formula, space group, system, theory, remark, result
Ir₃Cr on top of amorphous ZrO₂, -, -, ML-r2SCAN, a learned potential made the glass, unrelaxed work of separation 2.37 J m⁻²
(100)-oriented monoclinic ordered HgAs₁.₅P₀.₅ surface, C2, -, ML-r2SCAN, -, valence band maximum below the vacuum level 4.95 eV
"orthorhombic GdScO₃ (110) on a tetragonal CuAl₂ (211) substrate, fit 3", -, -, ML-r²SCAN+rVV10, this method failed a lab check, work of separation W_sep 1.85 J m⁻²
tetragonal PdSn₂Ge, P4₂/mnm, -, ML-r2SCAN, -, predicted Eg 0.00 eV
trigonal InSiO₃, P3̄1m, substitutional N impurity at the O site, ML-HSE06, further charges may be stable, ε(0/−1) − Ev 1.96 eV
orthorhombic Ba₄CuAlSb₄, I222, -, ML-GW (G0W0@r²SCAN), -, predicted Eg 0.96 eV
monoclinic TaSe₃ (001) on a tetragonal BaZrN₂ (001) substrate, -, -, ML-r²SCAN+rVV10, this method failed a lab check, work of separation W_sep 0.74 J m⁻²
monoclinic TeCe₃O₉, Cc, -, ML-r2SCAN, -, high-frequency dielectric constant 5.37
tetragonal Sr₂IrAgC, P4/mmm, -, ML-r2SCAN, -, formation energy from the elements -0.25 eV atom⁻¹
Bi (0001) on a MoB (112) substrate, -, -, ML-r²SCAN+rVV10, this method failed a lab check, work of separation W_sep 1.17 J m⁻²
monoclinic Y₂Sc₉Si₃Pd₆, C2/c, -, ML-HSE06, -, predicted Eg 0.00 eV
amorphous Ge₄₅Pb₅₅, -, -, ML-r²SCAN+rVV10, a learned potential made the glass, volumetric mass density 7.77 g/cm³
(110)-oriented orthorhombic HgMnSe₂ surface, Pna2₁, -, ML-r2SCAN, -, valence band maximum below the vacuum level 5.64 eV
tetragonal NaPb₂AcS₄, I4/mmm, -, ML-r2SCAN, -, effective mass of a hole (m*h) 0.200 m_e
Ru₃Co on top of amorphous ZrO₂, -, -, ML-r2SCAN, a learned potential made the glass, unrelaxed work of separation 2.07 J m⁻²
monoclinic Sr₂Fe₂GeO₇, P2₁, -, ML-r²SCAN+U, -, predicted Eg 3.13 eV
cubic CdS (100) covered by hexagonal BaAg₅ (101̄0), -, -, ML-r²SCAN+rVV10 with HSE06 band edges, this method failed a lab check, barrier height ΦBn 0.14 eV
PdS2, P-1, "(110) surface, from the bulk band edges", ML-r²SCAN+rVV10, -, valence band maximum below the vacuum level 5.44 eV
rhombohedral calcium cyanate (CaC₂O₂N₂), R3c, "(112̄0) slab, from the bulk band edges", ML-r2SCAN, -, valence band maximum below the vacuum level 5.92 eV
tetragonal Y₂PdN₂, I4/mmm, -, ML-PBEsol, -, bulk modulus B0 159 GPa
cubic Pr₃Ga₅O₁₂, Ia3̄d, -, ML-r2SCAN, -, high-frequency dielectric constant 3.96
Ga₀.₆₈₇₅In₀.₃₁₂₅N–Ga₀.₉₃₇₅Al₀.₀₆₂₅N heterointerface (substrate: GaN(0001)), -, -, ML-HSE06 with spin–orbit coupling, this method failed a lab check, CBO (second layer − the first layer) 0.91 eV
trigonal BaGeTeO₆, P312, "substitutional Al impurity at the Ge site, defect formation energy minimized over growth conditions", ML-r²SCAN with HSE06 band edges, further charges may be stable, formation energy with the Fermi level at midgap 0.45 eV
tetragonal Zr₃Sc₂Zn₅, P4/mbm, -, ML-r2SCAN, -, bulk modulus B0 99 GPa